formula & space group & case & theory & remark & result \\
\hline
Pm-3m LaPb3(100)/Pnma YScO3(110) & - & - & ML-r²SCAN+rVV10 & this method failed a lab check & interfacial work of separation 1.3 J/m² \\
In2WN4 & I-4 & cobalt replacing indium (CoIn) & ML-PBE0 & further charges may be stable & acceptor ionization energy (0/−) 1.5 eV \\
CsRbAu2O2 & Amm2 & - & ML-r2SCAN & - & average lattice thermal conductivity κ_L at 300 K without isotope scattering (Boltzmann transport equation, r2SCAN) 0.9 W m⁻¹ K⁻¹ \\
La3Al6TcAsN11 & P321 & - & ML-r2SCAN & - & K_0 165 GPa \\
BaSrCaAg & P4mm & - & ML-r2SCAN & - & ω_p 2.9 eV \\
amorphous Nb0.62Si0.3P0.08Ox & - & - & ML-r²SCAN+rVV10 & a learned potential made the glass & mass density 3.4 g/cm3 \\
La2Ru2Sn & Immm & - & ML-r2SCAN & - & predicted energy band gap 0.0 eV \\
BaCuSn2Te4 & Cmcm & - & ML-HSE06 & - & predicted energy band gap 0.0 eV \\